Estimates, from a fitted model

Table. ML-estimated enthalpy of formation [eV per atom].
intermetallic Ca2Zn17 (R-3m): -0.21
LaFeTe3 (lanthanum iron telluride): -0.96
FeH8NO8: -0.93
Na2MoS4 (sodium molybdenum sulfide) (Pnma): -0.91
intermetallic Nb6In5Fe5: -0.08
Ga5C3 (P-4n2): 0.14
BiHSe: -0.10
Cs3PO8: -1.45
intermetallic LuSn6: -0.28
TlHF2: -1.70
K5Sm2CdF13: -3.44
Rb3Mg2Ru2F15 (rubidium magnesium ruthenium fluoride): -2.86
GeMnO4: -1.85
Ca0.44Y0.56F2.3 (calcium yttrium fluoride): -4.34
titanium orthosilicate: -3.20
Nd2CdS4 (neodymium cadmium sulfide): -1.88
SrCrTe4 (strontium chromium telluride): -0.73
NaN (sodium nitride): -0.09
Ti2As (titanium arsenide): -0.90
CuH4SO6 (C2/c): -1.20
Mg0.02Co0.98As2.92 (magnesium cobalt arsenide): -0.25
P2N: -0.04
Mn3Al2(GeO4)3: -2.44
LiWN2 (lithium tungsten nitride): -0.81